Estimates, from a fitted model

For each compound: ML-estimated characteristic Debye temperature [K]; ML-estimated total thermal conductivity [W m⁻¹ K⁻¹]; ML-estimated volume per atom [Å³/atom]; ML-estimated formation enthalpy [eV/at.]; ML-estimated Hill shear modulus [gigapascals]
TaPPt: 300, 7.0, 14.78, -0.75, 85
TbCe: 140, 9, 32.9, -0.06, 16.6
intermetallic La(ZnIr)2: 210, 24, 18.63, -0.49, 36.0
NdPRh: 270, 7.6, 19.22, -1.30, 43.5
AlO2.6F0.4: 780, 10, 9.80, -2.48, 89
cerium niobium platinum carbide (CeNb2Pt2C): 290, 6.9, 16.71, -0.79, 76
Sc6Zn3Sn3Sb5P7: 300, 2.9, 23.6, -0.73, 31.2
PGa3: 310, 7.3, 19.60, -0.22, 38.8
intermetallic LiSnPt2: 220, 63, 15.36, -0.67, 41.1
Se3Pd: 200, 3.8, 21.8, -0.22, 19.0
intermetallic SmGa3: 280, 28, 20.0, -0.58, 40.3
Fe3CoP: 390, 10, 11.43, -0.29, 70
O0.5Se0.5: 190, 3.7, 18.76, -0.55, 10.8
PdAs (P-6m2): 230, 21, 16.76, -0.40, 31.8
intermetallic In3Mo5: 330, 14, 17.65, 0.11, 75
tantalum manganese gallium germanide (TaMn6GaGe5): 440, 3.3, 14.11, -0.23, 87
Bi2Pt3: 180, 13, 20.2, -0.20, 34.9
intermetallic ZrZn2In (Fm-3m): 340, 51, 18.07, -0.40, 60
Nb4SiPt: 370, 11, 16.58, -0.52, 108
praseodymium silicide (Pr3Si2): 250, 2.1, 26.6, -0.75, 32.9
Li0.8Na0.2Ir3: 320, 31, 14.12, -0.13, 115
intermetallic Tm2TlGa: 180, 14, 24.0, -0.56, 25.2
yttrium silver germanide (YAgGe) (P-62m): 330, 2.4, 20.4, -0.70, 55
intermetallic Y5Au4: 190, 6.6, 24.3, -0.80, 25.0
cesium palladium hydride (Cs3PdH5) (P4/mbm): 160, 1.5, 23.1, -0.34, 8.1
Li4Si5O12: 670, 4.7, 11.42, -2.98, 50.1
intermetallic SrRu5Ga3: 310, 11, 16.36, -0.25, 67
niobium iridium silicide (NbIr2Si2) (Cc): 290, 13, 14.39, -0.71, 90
intermetallic Ba4FeGa12: 260, 6.2, 23.6, -0.41, 30.4
Ge5Pd6Sm3: 290, 21, 18.23, -0.88, 43.8
HfSiRu: 390, 17, 15.53, -1.00, 115
nickel copper carbide (NiCu3C): 350, 23, 10.71, 0.19, 59